Zr₉Ta₇Te₁₂Se₁₂ (R3̄), (101̄1) slab / ML-DFT (r2SCAN) / surface energy 0.6 J/m2
Y₄Co₃Ga (Amm2) / ML-DFT (r2SCAN) / bulk modulus 66 GPa
Ta₅Hf₂Mo₂Si₂ (Cmmm), (101) slab / ML-DFT (r2SCAN) / work function 4.2 eV
Hf₇Zn₆Sn₃ (P6/mmm), (213̄0) slab / ML-DFT (PBEsol) / work function 4.3 eV
P42/mnm MoO2(100) on Pnma Sb2Se3(101) / ML-r2SCAN+rVV10 (remark: this method failed a lab check) / work of separation 0.3 J/m²
LaTiIr2Al (I-4m2) / ML-DFT (r2SCAN) / estimated band gap 0.0 eV
Fr2BeSe2 (C2/m) / ML-DFT (r2SCAN) / static dielectric constant 8
NaFeCl₃ (Pnma) / ML-r2SCAN+U and HSE06 / static dielectric constant 8